Predictions of a model fitted to DFT (not simulated directly)

## Ba3Ca5Mn8O24 in #161, (10-10) face
ML-r²SCAN+U results
ionization potential: 5.07 eV

## interface of β-(In0.125Ga0.875)2O3 with β-Al0.5In0.5GaO3 on β-Al0.75Ga1.25O3(001)
an ML model of a dielectric-dependent hybrid + SOC results
remark: this method failed a lab check
electron barrier from the first layer into the second: 0.10 eV

## a-Ge0.55Te0.16S0.29
ML-HSE06 results
remark: a learned potential made the glass
predicted gap without tail states: 1.57 eV

## AuIn2(111)/PbI2 monolayer
ML-r²SCAN+rVV10 results
unrelaxed work of separation: 0.25 J/m²

## TiO2 in P42/mnm, Cr on Ti's site
ML-DD-RSH-CAM results
remark: further charges may be stable
transition level above valence band (0/-1): 1.20 eV

## PdAsO in #60
ML-HSE06+D3 results
predicted band gap: 1.15 eV

## NiAl(110) on LaInO3(100) (orthorhombic perovskite structure)
ML-r²SCAN+rVV10 results
remark: this method failed a lab check
work of separation: 1.80 J/m²

## EuBe3O4 in #190
ML-HSE06, on the structure from r²SCANh results
electronic permittivity in HSE06: 3.34

## hcp Er(0001)/monoclinic V2O5(001) interface
ML-r²SCAN+rVV10 results
remark: this method failed a lab check
work of separation: 5.87 J/m²

## a-La0.37Ge0.23As0.22S0.18
ML-r²SCAN+rVV10 results
remark: a learned potential made the glass
formation energy: -1.23 eV/atom

## a-SiO2/a-HfO2 interface with Ta–Mg oxide interlayer (cation ratio 75:25)
ML-r2SCAN results
remark: a learned potential made the glass; this method failed a lab check; the HfO2 is largely crystalline
threshold shift: -0.155 V

## TiAl(101) bonded to V-terminated V2AlC(0001) (211 MAX structure)
ML-r²SCAN+rVV10 results
remark: this method failed a lab check
work of separation: 4.51 J/m²

## AlVO4 in P21/c
ML-r²SCAN+rVV10, averaged at 300 K results
mean hole mass: 2.68 mₑ

## MoAsSe2 in #1, Mo_i diffusion, ion charge: 3, path: the easiest
ML-HSE06 on a learned potential's paths results
migration barrier: 1.09 eV

## interface of KTa0.25Nb0.75O3 with CaZrO3 on SrTiO3(001)
an ML model of a dielectric-dependent hybrid + SOC results
remark: this method failed a lab check
electron barrier from the first layer into the second: 2.89 eV

## cubic CuI(111)A contacted by tetragonal NbAs(001), lattice match 2
ML-r²SCAN+rVV10 with HSE06 band edges results
remark: this method failed a lab check
electron barrier: 1.27 eV

## ZnHf2N3 in #12, (010) face
ML-r2SCAN results
surface energy: 1.33 J/m²

## C24H16N8O12 in #2, missing O atom
ML-DD-RSH-CAM results
remark: further charges may be stable
transition level above valence band (+1/0): 0.84 eV

## Ga3O3(PO4) in #160, (11-20) face, from the bulk band edges
ML-HSE06 results
ionization potential: 9.35 eV

## calcium pyroniobate (Ca2Nb2O7) in #227, (110) face
ML-r2SCAN results
surface energy: 1.35 J/m²

## interface of AgNbO3 with KTa0.25Sb0.75O3 on PbHf0.25Sn0.75O3(001)
an ML model of a dielectric-dependent hybrid + SOC results
remark: this method failed a lab check
hole barrier from the first layer into the second: 0.96 eV

## Mg2CdO3 in C2/c
ML-r2SCAN results
hole mass: 1.41 m_e

## FeRh3O6 in C2
ML-r2SCAN results
energy of formation: -1.07 eV per atom

## SbP2O6 in Cmcm
ML-r2SCAN results
plasma frequency: 1.95 eV

## Y3Fe6Al2 in #229, neutral missing Y atom, yttrium-rich environment
ML-r2SCAN results
defect formation energy: 2.86 eV

## MgCdSn2As4 in #82, calculated at 300 K
ML-r²SCAN+rVV10 results
isotopically pure lattice thermal conductivity: 8.3 W/(m K)

## Zr2Co2B13N6 in P21/c
ML-r2SCAN results
predicted band gap: 0.00 eV

## Pt14Au19 in #167, Pt–Au exchange defect, charge: 0
ML-r2SCAN results
energy to exchange two nearby atoms: 0.06 eV

## Cs4EuMg3F12 in #166
ML-HSE06 results
predicted band gap: 3.10 eV

## a-LaZrOxNy (La:Zr = 64:36, O:N = 90:10)
ML-r²SCAN+rVV10 results
remark: a learned potential made the glass
formation energy: -3.49 eV/atom

## a-Y0.74Pb0.26O1.37
ML-r²SCAN with HSE06's shift results
remark: a learned potential made the glass; this method failed a lab check
predicted Tauc gap: 3.22 eV

## PbSrNb2O6 in #147
ML-r2SCAN results
plasma frequency: 2.34 eV